Approximate values: calculated results with some random noise added.

Our approximate r2SCAN with HSE06 band edges estimate of the n-type Schottky barrier for the ScIn$_{3}$–diamond(100) interface (remark: this method failed its lab check) is 4.02 eV.
The value we adopt for the approximate r2SCAN+rVV10 with HSE06 band edges n-type Schottky barrier of RuAl(110)/KCl(001) is 1.4 eV.
The n-type Schottky barrier for α-FeSi2 on β-Ga2O3(100) (remark: this method failed its lab check), according to approximate r2SCAN with HSE06 band edges, is about 0.6 eV.
The n-type Schottky barrier obtained with approximate r2SCAN+rVV10 with HSE06 band edges for AlB2-type ThNi$_{2}$(10$\bar{1}$0) on top of stannite Cu$_{2}$CdSnTe$_{4}$(001) (remark: this method failed a lab check: a barrier's change between two metals on one substrate) is 0.10 eV.
Here the n-type Schottky barrier for the Hf$_{5}$Ge$_{3}$–AlN(0001) interface (remark: this method failed its lab check) is given by approximate r2SCAN with HSE06 band edges as 2.08 eV.
The n-type Schottky barrier obtained with approximate r2SCAN+rVV10 with HSE06 band edges for ML GaTe on a Pt(111) electrode (remark: this method failed a lab check: a barrier's change between two contacts, against spectra) is 0.8 eV.
